Estimates, from a fitted model

ML-estimated α_L [ppm/K]
Mn0.67Pd0.33, 15
Si13Zr, 7.0
Ga1.37Cu0.63S2.7, 10
InO6TeV, 13
Hf3Ge0.0475Ga0.9025N0.94, 8
Ga0.3Ge0.7, 13
C4Ga4Si, 8
Al0.03Tl0.97, 31
NdSi2Zn, 13
Ba2MgIrO6, 10
lutetium(III) bromide (LuBr3), 22
As3BrMg5O12, 11
Ag5O5Sb, 14
Mg2Mo5O14, 7.6
Ba2F, 26
Te0.2Se0.8, 28